Surrogate-model predictions

* monoclinic HfO$_{2}$, H$_{\mathrm{i}}$–C$_{\mathrm{Hf}}$ center: ML-predicted DFT-HSE06 pair binding energy ((C$_{\mathrm{Hf}}$-H$_{\mathrm{i}}$)$^{3-}$ formed from C$_{\mathrm{Hf}}^{2-}$ + H$_{\mathrm{i}}^{1-}$, > 0 is attractive) 1.91 eV
* monoclinic Ga$_{2}$O$_{3}$, N$_{\mathrm{O}}$–Cu$_{\mathrm{Ga}}$ center: estimated DFT-HSE06 (remark: shallow levels aren't counted) trap level E$_{t}$ − E$_{v}$ (2−/1−) 3.03 eV
* 4H-SiC (space group P6$_{3}$mc), Cl$_{\mathrm{C}}$–Au$_{\mathrm{Si}}$ center: estimated DFT-HSE06 pair binding energy (neutral pair from neutral constituents, > 0 is attractive) 5.94 eV
* diamond-cubic Ge (space group Fd-3m), P on Ge's site next to interstitial Cu: surrogate DFT-HSE06 pair binding energy (E$_{F}$ at midgap, > 0 is attractive) -0.31 eV
* InP, N$_{\mathrm{i}}$–Ga$_{\mathrm{P}}$ center: ML-predicted DFT-HSE06 pair binding energy (E$_{F}$ at the CBM, > 0 is attractive) 0.27 eV
* AlN, Li$_{\mathrm{i}}$–Hf$_{\mathrm{Al}}$ center: ML-estimated DFT-HSE06 pair binding energy ((Hf$_{\mathrm{Al}}$-Li$_{\mathrm{i}}$)$^{1+}$ formed from Hf$_{\mathrm{Al}}^{0}$ + Li$_{\mathrm{i}}^{1+}$, > 0 is attractive) 0.43 eV
* 2H-WSe$_{2}$, Sc$_{\mathrm{W}}$–P$_{\mathrm{Se}}$ center: estimated DFT-HSE06 (remark: shallow levels aren't counted) acceptor ionization energy (1−/0) 0.64 eV
* ZrO$_{2}$ (space group P2$_{1}$/c), diffusion of Zr-site Be via Zr vacancies, monoclinic, net charge -6: surrogate DFT-r2SCAN migration barrier 1.81 eV
* sapphire (Al$_{2}$O$_{3}$), Zr$_{\mathrm{Al}}$–Na$_{\mathrm{Al}}$ center: estimated DFT-HSE06 pair binding energy ((Na$_{\mathrm{Al}}$-Zr$_{\mathrm{Al}}$)$^{1-}$ formed from Na$_{\mathrm{Al}}^{2-}$ + Zr$_{\mathrm{Al}}^{1+}$, > 0 is attractive) 1.25 eV
* SiO$_{2}$ (space group P3$_{2}$21), As hopping between interstitial positions, α-quartz, net charge 0: ML-estimated DFT-HSE06 migration barrier 0.73 eV
* bixbyite Sc$_{2}$O$_{3}$, Zn$_{\mathrm{Sc}}$–P$_{\mathrm{Sc}}$ center: ML-predicted DFT-HSE06 (remark: shallow levels aren't counted) trap level E$_{t}$ − E$_{v}$ (1+/2+) 0.77 eV
* GaSb, C$_{\mathrm{Ga}}$–Al$_{\mathrm{Ga}}$ center: ML-estimated DFT-HSE06 pair binding energy ((Al$_{\mathrm{Ga}}$-C$_{\mathrm{Ga}}$)$^{1-}$ formed from Al$_{\mathrm{Ga}}^{0}$ + C$_{\mathrm{Ga}}^{1-}$, > 0 is attractive) 0.13 eV
* Cu, diffusion of Cu-site As via Cu vacancies: ML-estimated DFT-r2SCAN migration barrier 0.87 eV
* cuprite (Cu$_{2}$O), W$_{\mathrm{Cu}}$–Mg$_{\mathrm{Cu}}$ center: ML-predicted DFT-HSE06 pair binding energy (E$_{F}$ at the VBM, > 0 is attractive) -0.29 eV
* h-BN (space group P63/mmc), Al on B's site next to Y on B's site: surrogate DFT-HSE06 pair binding energy ((Al$_{\mathrm{B}}$-Y$_{\mathrm{B}}$)$^{1+}$ formed from Al$_{\mathrm{B}}^{0}$ + Y$_{\mathrm{B}}^{1+}$, > 0 is attractive) 0.66 eV
* GaAs, Sn$_{\mathrm{Ga}}$–As$_{\mathrm{Ga}}$ center: ML-estimated DFT-HSE06 (remark: shallow levels aren't counted) trap level E$_{t}$ − E$_{v}$ (2+/3+) 0.16 eV